1. zirconium germanium zinc niobium oxide glass (Ge/(Zr+Ge+Zn+Nb) = 0.27, Zn/(Zr+Ge+Zn+Nb) = 0.19, Nb/(Zr+Ge+Zn+Nb) = 0.06): ML-r2SCAN (remark: a learned potential made the glass) zero-frequency dielectric constant 16.9
2. amorphous Mo42Al37Mg16B5 oxide: ML-r2SCAN (remark: a learned potential made the glass) zero-frequency dielectric constant 9.9
3. Ge–Sb–Te–S glass (20 at.% Ge, 36 at.% Sb, 27 at.% Te and 17 at.% S): ML-r2SCAN (remark: a learned potential made the glass) zero-frequency dielectric constant 33.7
4. silicon boron aluminum lithium oxide glass (B/(Si+B+Al+Li) = 0.15, Al/(Si+B+Al+Li) = 0.09, Li/(Si+B+Al+Li) = 0.04): ML-r2SCAN (remark: a learned potential made the glass) zero-frequency dielectric constant 4.08
5. phosphorus aluminum zinc oxide glass (Al/(P+Al+Zn) = 0.43, Zn/(P+Al+Zn) = 0.05): ML-r2SCAN (remark: a learned potential made the glass) zero-frequency dielectric constant 5.12
6. NSe glass (atomic ratio N:Se = 10:90): ML-r2SCAN (remark: a learned potential made the glass) zero-frequency dielectric constant 8.8
7. tantalum aluminum boron oxide glass (Al/(Ta+Al+B) = 0.15, B/(Ta+Al+B) = 0.11): ML-r2SCAN (remark: a learned potential made the glass) zero-frequency dielectric constant 14.5
8. tantalum yttrium oxide glass (Y/(Ta+Y) = 0.31): ML-r2SCAN (remark: a learned potential made the glass) zero-frequency dielectric constant 18.8
9. AlSiCaON glass (19.1 at.% Al, 15.5 at.% Si, 9.8 at.% Ca, 27.8 at.% O and 27.8 at.% N): ML-r2SCAN (remark: a learned potential made the glass) zero-frequency dielectric constant 10.0
10. strontium aluminum silicon oxide glass (Al/(Sr+Al+Si) = 0.29, Si/(Sr+Al+Si) = 0.22): ML-r2SCAN (remark: a learned potential made the glass) zero-frequency dielectric constant 10.0
11. Ti–Se glass (13 at.% Ti and 87 at.% Se): ML-r2SCAN (remark: a learned potential made the glass) zero-frequency dielectric constant 10.8
12. HfLaAlON glass (19.7 at.% Hf, 18.8 at.% La, 3.4 at.% Al, 29.1 at.% O and 29.1 at.% N): ML-r2SCAN (remark: a learned potential made the glass) zero-frequency dielectric constant 24.4
13. titanium tellurium oxide glass (Ti0.6Te0.4O2): ML-r2SCAN (remark: a learned potential made the glass) zero-frequency dielectric constant 25.7
14. lanthanum gallium oxide glass (La0.54Ga0.46O1.5): ML-r2SCAN (remark: a learned potential made the glass) zero-frequency dielectric constant 19.1
15. Hf–N glass (72 at.% Hf and 28 at.% N, density 2.652 g/cm³): ML-r2SCAN (remark: a learned potential made the glass) zero-frequency dielectric constant 17.2
16. amorphous Nb65Ta20Se15 oxide: ML-r2SCAN (remark: a learned potential made the glass) zero-frequency dielectric constant 21.5
17. TaAlON glass (30.91 at.% Ta, 0.96 at.% Al, 47.02 at.% O and 21.12 at.% N): ML-r2SCAN (remark: a learned potential made the glass) zero-frequency dielectric constant 23.2
18. Fe–B–C–H glass (21 at.% Fe, 19 at.% B, 16 at.% C and 44 at.% H, density 2.696 g/cm³): ML-r2SCAN (remark: a learned potential made the glass) zero-frequency dielectric constant 12.3
19. Mg–Ga–Te glass (28 at.% Mg, 23 at.% Ga and 49 at.% Te): ML-r2SCAN (remark: a learned potential made the glass) zero-frequency dielectric constant 14.5
20. AlYHfON glass (22.2 at.% Al, 13.5 at.% Y, 7.8 at.% Hf, 31.1 at.% O and 25.4 at.% N): ML-r2SCAN (remark: a learned potential made the glass) zero-frequency dielectric constant 15.6
21. Bi–N–H glass (51 at.% Bi, 24 at.% N and 25 at.% H, density 1.986 g/cm³): ML-r2SCAN (remark: a learned potential made the glass) zero-frequency dielectric constant 23.1
22. tungsten silicon aluminum lanthanum oxide glass (Si/(W+Si+Al+La) = 0.33, Al/(W+Si+Al+La) = 0.11, La/(W+Si+Al+La) = 0.06): ML-r2SCAN (remark: a learned potential made the glass) zero-frequency dielectric constant 7.22
23. HfAlON glass (27.8 at.% Hf, 10.3 at.% Al, 43.3 at.% O and 18.6 at.% N): ML-r2SCAN (remark: a learned potential made the glass) zero-frequency dielectric constant 19.4
24. amorphous Si70Al20B10 oxynitride with 33% N: ML-r2SCAN (remark: a learned potential made the glass) zero-frequency dielectric constant 5.88
25. AlSiHfON glass (25.8 at.% Al, 13.1 at.% Si, 3.4 at.% Hf, 29.4 at.% O and 28.3 at.% N): ML-r2SCAN (remark: a learned potential made the glass) zero-frequency dielectric constant 9.9
26. tantalum titanium bismuth barium oxide glass (Ti/(Ta+Ti+Bi+Ba) = 0.26, Bi/(Ta+Ti+Bi+Ba) = 0.13, Ba/(Ta+Ti+Bi+Ba) = 0.09): ML-r2SCAN (remark: a learned potential made the glass) zero-frequency dielectric constant 22.2
27. germanium hafnium boron bismuth oxide glass (Hf/(Ge+Hf+B+Bi) = 0.27, B/(Ge+Hf+B+Bi) = 0.09, Bi/(Ge+Hf+B+Bi) = 0.04): ML-r2SCAN (remark: a learned potential made the glass) zero-frequency dielectric constant 9.3
28. SiHfON glass (31.4 at.% Si, 6.9 at.% Hf, 32.1 at.% O and 29.6 at.% N): ML-r2SCAN (remark: a learned potential made the glass) zero-frequency dielectric constant 8.3
29. aluminum magnesium oxide glass (Mg/(Al+Mg) = 0.15): ML-r2SCAN (remark: a learned potential made the glass) zero-frequency dielectric constant 8.6
30. tungsten titanium oxide glass (Ti/(W+Ti) = 0.43): ML-r2SCAN (remark: a learned potential made the glass) zero-frequency dielectric constant 15.8
31. amorphous Si18Te39Se32S11: ML-r2SCAN (remark: a learned potential made the glass) zero-frequency dielectric constant 12.9
32. amorphous Ge15S45Te40: ML-r2SCAN (remark: a learned potential made the glass) zero-frequency dielectric constant 14.9